Estimated by a model fitted to DFT

Fm-3m TaN(100) on Pnma BaCl2(100) | ML-r2SCAN+rVV10 (remark: this method failed a lab check: work of separation) | work of separation 0.63 J/m²
Sn(100) with a monoclinic MoO2(100) overlayer | ML-r2SCAN+rVV10 | work of separation 0.8 J/m²
CuAl2(110) with a NbB2(0001) overlayer | ML-r2SCAN+rVV10 | work of separation 4 J/m²
OsAl2(110) with a KYS2(0001) overlayer | ML-r2SCAN+rVV10 | work of separation 0.44 J/m²